Estimates for ideal, clean interfaces

Compound & Functional & Remark & Ideal work of separation [J/m^2] \\
\hline
orthorhombic NiSb$_2$(010)/cubic TiRe(110) interface & surrogate r2SCAN+rVV10 & - & 2.7 \\
cubic Ar(110)/cubic LiAlGe(110) interface & surrogate r2SCAN+rVV10 & - & 0.1 \\
rhombohedral Pt$_3$Te$_4$(0001)/cubic Au(100) interface & surrogate r2SCAN+rVV10 & - & 1.3 \\
cubic Ag(110)/cubic GeTe(100) interface & surrogate r2SCAN+rVV10 & this method failed a lab check: work of separation & 1.1 \\
orthorhombic Ga(111)/monoclinic As$_2$Se$_3$(010) interface & surrogate r2SCAN+rVV10 & this method failed a lab check: work of separation & 0.7 \\
hexagonal LaZn$_5$(11-21)/orthorhombic Mo$_2$C(111) interface & surrogate r2SCAN+rVV10 & - & 3.3 \\
hexagonal WC(11-20)/cubic NiSi$_2$(111) interface & surrogate r2SCAN+rVV10 & - & 3.3 \\
cubic Nb$_3$Al$_2$C(100)/cubic K$_3$AuO(100) interface & surrogate r2SCAN+rVV10 & this method failed a lab check: work of separation & 1.1 \\
hexagonal BaAg$_5$(10-10)/cubic Fe$_3$O$_4$(100) interface & surrogate r2SCAN+rVV10 & - & 1.9 \\
hexagonal MnAs(10-10)/cubic ScSb(100) interface & surrogate r2SCAN+rVV10 & - & 0.9 \\
cubic FeNi$_3$(100)/cubic ZrIr$_3$(100) interface & surrogate r2SCAN+rVV10 & - & 5.1 \\
cubic Cu(110)/orthorhombic PdSi(111) interface & surrogate r2SCAN+rVV10 & - & 2.9 \\